Estimates for ideal, clean interfaces

We ran ML-predicted r2SCAN+rVV10 on Pnnm Pd2B(101) on Fm-3m Ba2MgWO6(111) (remark: this method failed a lab check: work of separation) and found that its W_sep is 1.3 J m-2.
We ran ML-predicted r2SCAN+rVV10 on pyrochlore bismuth iridate (100) grown on cubic scandium monosulfide (100) and found that its W_sep is 2.3 J m-2.
We ran ML-predicted r2SCAN+rVV10 on B2 VTc(100) grown on monoclinic zirconia(11-1) (remark: this method failed a lab check: work of separation) and found that its W_sep is 2.8 J m-2.
We ran ML-predicted r2SCAN+rVV10 on antifluorite diiridium phosphide (110) grown on cubic aluminum phosphide (100) (remark: this method failed a lab check: work of separation) and found that its W_sep is 3 J m-2.
When α-MoB(001) grown on tetragonal iron trigallide (101) is calculated with ML-predicted r2SCAN+rVV10 (remark: this method failed a lab check: work of separation), the W_sep is 3.2 J m-2.
When Pnma PtGe(001) on Fm-3m Rh2P(100) is calculated with ML-predicted r2SCAN+rVV10, the W_sep is 4 J m-2.
We ran ML-predicted r2SCAN+rVV10 on cubic silicon(100) grown on tetragonal Rb2HgO2(001) and found that its W_sep is 0.3 J m-2.
We ran ML-predicted r2SCAN+rVV10 on I4/mmm VNi3(001) on R-3c ScBO3(10-14) (remark: this method failed a lab check: work of separation) and found that its W_sep is 1.4 J m-2.
We ran ML-predicted r2SCAN+rVV10 on Fm-3m Co(111) on P63mc ZnS(0001)A (remark: this method failed a lab check: work of separation) and found that its W_sep is 1.5 J m-2.
When cubic calcium oxide (100) grown on CaFe2O4-type strontium indate (001) is calculated with ML-predicted r2SCAN+rVV10, the W_sep is 1.3 J m-2.
When the silver(001)/Sr-terminated SrVO3(001) interface is calculated with ML-predicted r2SCAN+rVV10 (remark: this method has passed no lab check, and failed one on pairs that react), the W_sep is 0.9 J m-2.
We ran ML-predicted r2SCAN+rVV10 on cubic niobium carbide (100) grown on tetragonal platinum(II) sulfide (101) (remark: this method failed a lab check: work of separation) and found that its W_sep is 1.4 J m-2.
When tetragonal niobium arsenide (001) grown on cubic iridium(111) is calculated with ML-predicted r2SCAN+rVV10, the W_sep is 5.9 J m-2.
We ran ML-predicted r2SCAN+rVV10 on I4/mmm Y2BiO2(101) on Pm-3m VRh3(110) and found that its W_sep is 2.3 J m-2.
We ran ML-predicted r2SCAN+rVV10 on Cmcm VB(010) on P4/nmm ZrSiSe(001) and found that its W_sep is 2 J m-2.
When the aluminum(111)/dimolybdenum nitride (101) interface is calculated with ML-predicted r2SCAN+rVV10 (remark: this method has passed no lab check, and failed one on pairs that react), the W_sep is 3.1 J m-2.
When hexagonal Pt2Ge(10-10) grown on L10 platinum manganese (110) is calculated with ML-predicted r2SCAN+rVV10, the W_sep is 3.4 J m-2.
We ran ML-predicted r2SCAN+rVV10 on Im-3m Nb(110) on Fm-3m Th(110) and found that its W_sep is 2.9 J m-2.
We ran ML-predicted r2SCAN+rVV10 on cubic yttrium phosphide (100) grown on orthorhombic Pd2B(010) and found that its W_sep is 1.8 J m-2.
When Pm-3m ZrRh3(111) on P-3m1 ZrS2(0001) is calculated with ML-predicted r2SCAN+rVV10 (remark: this method failed a lab check: work of separation), the W_sep is 1.9 J m-2.
When the lithium(110)/baddeleyite-type zirconia(111) interface is calculated with ML-predicted r2SCAN+rVV10 (remark: this method failed a lab check: a work of adhesion's change between two substrates), the W_sep is 1.2 J m-2.
When cubic lead selenide (100) grown on cubic cadmium selenide (100) is calculated with ML-predicted r2SCAN+rVV10, the W_sep is 0.6 J m-2.
When cubic cobalt monosilicide (100) grown on cubic Mo3Ge(100) is calculated with ML-predicted r2SCAN+rVV10, the W_sep is 3.8 J m-2.
We ran ML-predicted r2SCAN+rVV10 on F-43m SiC(100) on Fm-3m ZrO2(111) and found that its W_sep is 3 J m-2.
We ran ML-predicted r2SCAN+rVV10 on trigonal tantalum hemicarbide (01-11) grown on bcc tantalum(111) and found that its W_sep is 4.1 J m-2.
We ran ML-predicted r2SCAN+rVV10 on the lanthanum(001)/aluminum nitride (10−10) interface (remark: this method failed its lab check) and found that its W_sep is 2.2 J m-2.
We ran ML-predicted r2SCAN+rVV10 on hexagonal strontium(0001) grown on ferroelectric orthorhombic zirconia(100) (remark: this method failed a lab check: work of separation) and found that its W_sep is 1.4 J m-2.
We ran ML-predicted r2SCAN+rVV10 on bcc sodium(110) grown on triclinic calcium pyrovanadate (101) (remark: this method failed a lab check: work of separation) and found that its W_sep is 1.1 J m-2.
We ran ML-predicted r2SCAN+rVV10 on Pm-3m ScPt(111) on Fd-3m MgRh2O4(111) (remark: this method failed a lab check: work of separation) and found that its W_sep is 4.2 J m-2.
We ran ML-predicted r2SCAN+rVV10 on orthorhombic diniobium carbide (100) grown on fcc copper(111) and found that its W_sep is 3.2 J m-2.
When cubic Mo3Ge(100) grown on cubic LaZn(110) is calculated with ML-predicted r2SCAN+rVV10, the W_sep is 3 J m-2.
When cubic TiIr3(100) grown on orthorhombic magnesium orthosilicate (101) is calculated with ML-predicted r2SCAN+rVV10 (remark: this method failed a lab check: work of separation), the W_sep is 1.9 J m-2.